Estimates for ideal, clean interfaces

Pnna BiTaO4(010) on R-3c AlF3(0001) / estimated r2SCAN+rVV10 / interfacial work of separation: 0.54 J/m²